Estimates for ideal, clean interfaces

{"formula": "C2/m TaSb2(20-1) on P63/mmc Ru(0001)", "xc": "surrogate r2SCAN+rVV10", "work per unit area to separate the interface into two free surfaces [J m⁻²]": 2.87}
{"formula": "calcium orthostannate (010) on potassium hexachloropalladate(IV) (111)", "xc": "surrogate r2SCAN+rVV10", "work per unit area to separate the interface into two free surfaces [J m⁻²]": 0.83}